{"compound": "Bi2FeNbO7", "space_group": "Imma", "method": "ML-r²SCAN shifted to the HSE06 gap", "refractive index at long wavelengths": 2.49}
{"compound": "KInSnSe4", "space_group": "I-4", "method": "ML-r²SCAN+rVV10", "predicted band gap with spin-orbit coupling [eV]": 2.03}
{"compound": "Mn2ZrSe4", "space_group": "C2/m", "method": "ML-DFT-r2SCAN", "longitudinal sound speed [km/s]": 4.10}
{"compound": "Sr5Mg24", "space_group": "I-43m", "method": "ML-DFT-r2SCAN", "universal anisotropy index": 0.138}
{"compound": "ScZrRuCa", "space_group": "P4mm", "method": "ML-DFT-r2SCAN", "reflectance (550 nm) [%]": 48.9}
{"compound": "Zr2Cu2Au", "space_group": "C2/m", "method": "ML-DFT-r2SCAN", "elastic constant (C33) [GPa]": 199}
{"compound": "Sc3PtCd2", "space_group": "I41/amd", "method": "ML-DFT-r2SCAN", "absorption of a small sphere in water (400 to 700 nm) [μm²/μm³]": 22.0}
{"compound": "Ba2Ca4Se5O", "space_group": "C2/m", "method": "ML-DFT-HSE06", "electronic polarisability [Å³ per formula unit]": 43.2}
{"compound": "Sr3SbAs", "space_group": "Pmmn", "method": "ML-DFT-HSE06", "birefringence": 0.091}
{"compound": "Cu2ZrF8", "space_group": "I222", "method": "ML-r²SCAN and HSE06", "largest shear d [pC/N]": 2.78}
{"compound": "Ca2Al3Zr", "space_group": "P63/mmc", "method": "ML-DFT-r2SCAN", "lowest plasmon [eV]": 13.3}
{"compound": "SnGeTe2", "space_group": "Cmce", "system": "at 300 K", "method": "ML-r²SCAN+rVV10", "frequency below which heat is carried (50%) [cm-1]": 35.0}